At the ML-r²SCAN level, tetragonal Cr₂Sb in No. 129 shows a reflectivity at 650 nm of 43 %.